Surrogate-model predictions

With estimated r2SCAN+rVV10, we obtain for Rh(111) on TaN-ended TaN(0001) (ε-TaN structure) (remark: this method has passed no lab check, and failed one on pairs that react) a work of separation of 3.18 J/m2.
Calculations on palladium(110) (Fm-3m)/potassium(110) (Im-3m) with estimated r2SCAN+rVV10 yield a work of separation of 1.5 J/m2.
With estimated r2SCAN+rVV10, we obtain for the zinc oxide (10−10)/gallium(010) interface (remark: this method failed a lab check: a work of adhesion's change between two substrates) a work of separation of 1.52 J/m2.
Calculations on copper(111) (Fm-3m)/lead(100) (Fm-3m) with estimated r2SCAN+rVV10 yield a work of separation of 1.78 J/m2.